Approximate values from a learned model for known or invented materials (not simulated directly):

With ML-r²SCAN, we obtain for Si (110) contacted by ErBi an interface energy per unit area of 0.91 J m-2.